a PbAl$_{5}$Ba$_{5}$(10-13) slab in P-6m2 was studied in ML-r2SCAN, where its work function equals 2.44 eV.
Within ML-PBEsol, a TaHf$_{2}$N$_{3}$(001) slab in I4/mmm is found to have a work function of 2.37 eV.
Within ML-r2SCAN, Ca6N3IBr2 in P-3m1 is found to have a mean lattice thermal conductivity with one isotope of each element at 300 K by the Boltzmann equation in r2SCAN of 4.2 W/(m K).
Within ML-r2SCAN, Hf$_{5}$Ca$_{12}$SiO$_{24}$ in P2/m is found to have a formation energy of -3.45 eV per atom.
Within ML-r²SCAN+rVV10, Cu(001) on TiAl-ended Ti3AlC(001) (antiperovskite structure) (remark: this method failed a lab check) is found to have a work of separation of 3.21 J/m².
Within ML-HSE06 + SOC, In0.5Al0.375Ga0.125As/Hg0.3125Cd0.6875Se on InP(001) (remark: this method failed a lab check) is found to have a hole barrier from the first layer into the second of 0.26 eV.
RbCoCl$_{3}$ (rubidium cobalt trichloride) in P6$_{3}$/mmc was studied in ML-r²SCAN+U+rVV10 and HSE06, where its electronic permittivity equals 2.92.
Within an ML model of a dielectric-dependent hybrid + SOC, the AgNbO$_{3}$/K$_{0.5}$Ag$_{0.5}$NbO$_{3}$ interface on a (001) NaTa$_{0.5}$Sb$_{0.5}$O$_{3}$ substrate (remark: this method failed a lab check) is found to have a hole barrier from the first layer into the second of 0.39 eV.
amorphous 56ZrO$_{2}$·23.8GeO$_{2}$·16.6SiO$_{2}$·3.6Nb$_{2}$O$_{5}$ was studied in ML-r²SCAN with HSE06's shift (remark: a learned potential made the glass; this method failed a lab check), where its predicted Tauc gap equals 4.92 eV.
the GaAs/In$_{0.25}$Al$_{0.75}$As$_{0.5}$Sb$_{0.5}$ interface on a (001) InP substrate was studied in ML-HSE06 + SOC (remark: this method failed a lab check), where its hole barrier from the first layer into the second equals 0.02 eV.
an InZr$_{3}$(113) slab in P4/mmm was studied in ML-r2SCAN, where its work function equals 3.89 eV.
the monolayer MoSi$_{2}$N$_{4}$/Ta(100) interface was studied in ML-r²SCAN+rVV10 with HSE06 band edges (remark: this method failed a lab check), where its electron barrier equals -0.03 eV.
Within ML-r²SCAN+rVV10 with HSE06 band edges, the tetragonal Ba$_{2}$CaWO$_{6}$(110)/hexagonal YCuO$_{2}$(11-20) interface is found to have a valence offset (film less substrate) of -1.62 eV.
the W$_{5}$Si$_{3}$–Si(111) interface, with segregated Be was studied in ML-r²SCAN with HSE06 band edges (remark: this method failed a lab check), where its electron barrier equals 0.56 eV.
Within ML-r2SCAN, a (211) slab of ZrSi (zirconium monosilicide) in Pm-3m is found to have a work function of 3.83 eV.
Within ML-r2SCAN, In$_{3}$Ag$_{5}$ in I4/mcm is found to have a plasma energy in r2SCAN of 5.74 eV.
the IrTe$_{2}$–GaN(0001) interface was studied in ML-r²SCAN with HSE06 band edges (remark: this method failed a lab check), where its electron barrier equals 0.50 eV.
WScBa$_{2}$O$_{5}$N in I4mm was studied in ML-r2SCAN (remark: without LO-TO splitting), where its highest zone-center phonon equals 892 cm⁻¹.
Within ML-r2SCAN, MnInAl2 in I4/mcm is found to have a plasma frequency of 3.40 eV.
In0.1875Ga0.8125N/In0.25Al0.3125Ga0.4375N on ZnO(10−10) was studied in ML-HSE06 + SOC (remark: this method failed a lab check), where its electron barrier from the first layer into the second equals 0.19 eV.
Within ML-r²SCAN+rVV10, HgCu$_{2}$Ra$_{2}$As$_{2}$H$_{3}$ in R3 is found to have a bulk modulus of 45.8 GPa.
Fr4Cs2Li3As3 in I-4 was studied in ML-r²SCAN+rVV10, where its hole mass equals 3.15 m_e.
Within ML-r²SCAN+rVV10, cubic InP(110) with a face-centered cubic Au(111) overlayer (remark: this method failed a lab check) is found to have a work of separation of 1.36 J/m².
Within ML-r²SCAN with hybrid band edges, the a-Er$_{0.7}$Sr$_{0.3}$O$_{1.35}$/GaN insulator-semiconductor interface (remark: a learned potential made the glass; this method failed a lab check; 4f levels left out) is found to have an electron barrier of 1.43 eV.
Within ML-r2SCAN, a Ni$_{5}$Si$_{3}$(111) slab in I4/mcm is found to have a work function of 4.86 eV.
Within ML-r²SCAN+rVV10, a C$_{3}$H$_{14}$Cl$_{5}$N(11-1) slab in Cc is found to have a surface energy of 0.14 J/m².
the tetragonal BaWO$_{4}$(001)/trigonal Ho$_{2}$O$_{2}$Se(0001) interface was studied in ML-r²SCAN+rVV10 with HSE06 band edges (remark: 4f levels left out), where its valence offset (film less substrate) equals -3.49 eV.
In$_{2}$MgLuRbSiS$_{8}$ in P-1 was studied in ML-r2SCAN, where its electron effective mass equals 0.61 electron masses.
Ra migration by the vacancy mechanism in RaCu2ThS4 in C2/m (charge: 2, path: the easiest) was studied in ML-r²SCAN+rVV10 on a learned potential's paths, where its migration barrier equals 1.24 eV.
The (010) surface of Zr6Al2AsWN3 in Amm2 was studied in ML-r2SCAN, where its work function equals 3.72 eV.
Be on the B site (Be$_{B}$) in Mg$_{8}$B$_{5}$N$_{10}$I in Imma was studied in ML-DD-RSH-CAM (remark: further charges may be stable), where its transition level above valence band (0/-1) equals 2.02 eV.
the Re impurity in Al at T = 400 K was studied in ML-r2SCAN, where its free energy of segregation to grain boundaries equals -0.31 eV.